{"compound": "orthorhombic CaY5Rh6", "space_group": "Cmmm", "method": "ML-r2SCAN", "bulk modulus [GPa]": 108}
{"compound": "monoclinic Np3O5", "space_group": "P2_1/c", "method": "ML-r2SCAN", "mass density [g/cm³]": 10.6}
{"compound": "amorphous Li54Pb18Se28 (at.%)", "method": "ML-r²SCAN+rVV10", "remark": "a learned potential made the glass", "mean number of nearest neighbours": 5.9}
{"compound": "tetragonal NP2", "space_group": "P4_12_12", "method": "ML-r²SCANh, of the electrons alone, at long wavelengths", "n": 2.57}
{"compound": "monoclinic Ca2Pt2ZnIn3", "space_group": "Cm", "method": "ML-r2SCAN", "bulk modulus [GPa]": 66}
{"compound": "trigonal LiCaBiBr6", "space_group": "P-31c", "method": "ML-r²SCAN shifted to the HSE06 gap + SOC", "direct absorption edge (α = 10 μm⁻¹) [eV]": 3.25}
{"compound": "tetragonal CdZnO2", "space_group": "P-4m2", "method": "ML-r2SCAN", "effective mass of holes in the c direction [m₀]": 1.36}
{"compound": "triclinic Te2S", "space_group": "P1", "method": "ML-r²SCAN+rVV10 and r²SCAN", "magnitude of the hydrostatic piezoelectric coefficient dh [pC/N]": 34.28}
{"compound": "monoclinic Sr7Ca11Al2Pt12", "space_group": "C2/m", "method": "ML-r2SCAN", "mass density [g/cm³]": 6.70}
{"compound": "monoclinic K3Ca2RuO6", "space_group": "C2/m", "method": "ML-r²SCAN shifted to the HSE06 gap", "direct absorption edge (α = 1 μm⁻¹) [eV]": 3.17}
{"compound": "rhombohedral C12H24NiAs10O8", "space_group": "R-3m", "method": "ML-r²SCAN+rVV10 shifted to the HSE06 gap", "direct absorption edge (α = 1 μm⁻¹) [eV]": 3.29}
{"compound": "CH3ClN4Se4", "space_group": "P21/c", "method": "ML-HSE06", "predicted Eg^SOC [eV]": 2.69}
{"compound": "triclinic Li2Mn3AgPt3O18", "space_group": "P-1", "method": "ML-r2SCAN", "cV(298 K) [kJ/(kg K)]": 0.427}
{"compound": "monoclinic aluminum thallium sulfate", "space_group": "Cc", "method": "ML-r2SCAN", "ΔHf (incl. SOC) [eV per atom]": -1.81}
{"compound": "triclinic C4H6SrO6", "space_group": "P-1", "method": "ML-r²SCAN+rVV10", "average acoustic velocity [km s⁻¹]": 2.91}
{"compound": "tetragonal MgZr4Fe5", "space_group": "P4/mmm", "method": "ML-r2SCAN", "avg. Im ε_inter for λ from 800 to 2500 nm": 37.2}